Estimated by a model fitted to DFT

Within ML-HSE06, interstitial vanadium diffusion in HfO2 (#29) (polar orthorhombic, +3 charge state) is found to have a migration barrier of 2.61 eV.

The S_Te substitutional defect adjacent to an extra Li atom between lattice sites in ZnTe (F-43m) was studied in ML-estimated HSE06, where its neutral binding energy equals 0.06 eV.

Ti on Zr's site next to Zn on Hf's site in Hf0.5Zr0.5O2 in hafnia's polar orthorhombic form, with Hf and Zr in alternate (001) planes was studied in ML-HSE06 (remark: shallow levels aren't counted), where its distance of the -2/-3 level below the conduction band equals 1.4 eV.

An extra N atom between lattice sites directly beside a vacancy left by a missing O atom in α-quartz SiO2 (P3221) was studied in estimated HSE06 (remark: shallow levels aren't counted), where its +1/0 level, VBM-referenced equals 4.25 eV.

Within ML-estimated r2SCAN, S_int with charge -2 in SiC (P63mc) (4H) is found to have a migration barrier of 1.76 eV.

Pt on Si's site next to interstitial Si in diamond cubic Si was studied in surrogate HSE06 (remark: shallow levels aren't counted), where its ε(+2/+1) − E_V equals 0.23 eV.

Within surrogate HSE06, the Ta_Zr substitutional defect with substitutional Nb on the Zr site as its nearest neighbour in monoclinic ZrO2 (P21/c) (remark: shallow levels aren't counted) is found to have a transition level above valence band (+1/0) of 4.23 eV.

The Cu_i-K_i complex in corundum (Al2O3) was studied in ML-estimated HSE06 (remark: shallow levels aren't counted), where its 0/-2 charge-state transition energy above the VBM equals 8.01 eV.

Li_Al bound to a nearest-neighbour Al vacancy in charge state -5 in AlN (P63mc) (wurtzite) was studied in estimated r2SCAN, where its migration energy equals 2.06 eV.

One Na atom in an interstitial position as a nearest neighbour of substitutional Zr on the Hf site in hafnon (HfSiO4) was studied in ML-HSE06 (remark: shallow levels aren't counted), where its E(-1/-2) − E_VBM equals 6.6 eV.

Ga on Si's site next to Na on Si's site in β-Si3N4 was studied in estimated HSE06 (remark: shallow levels aren't counted), where its CBM-referenced depth of ε(-1/-2) equals 4.18 eV.

Within ML-predicted r2SCAN, the interstitial Mn atom with charge 0 in Si2N2O (orthorhombic) is found to have a hopping barrier for long-range diffusion of 0.41 eV.

The nearest-neighbour pair of Be on the In sublattice and Al on the In sublattice in bixbyite In2O3 was studied in surrogate HSE06 (remark: shallow levels aren't counted), where its transition level above valence band (0/-1) equals 1.33 eV.

Hf on Ga's site next to Li on Ga's site in wurtzite GaN was studied in estimated HSE06 (remark: shallow levels aren't counted), where its position of the 0/-1 level above the VBM equals 0.73 eV.

Within ML-HSE06, Cd occupying one Si site as a nearest neighbour of Zr at an interstitial site in zircon-type ZrSiO4 is found to have a binding energy of the pair in charge state -2 of 0.94 eV.

Within ML-estimated HSE06, Zr_i [+4] in YOF (R-3m) (rhombohedral) is found to have an activation energy for migration of 2.1 eV.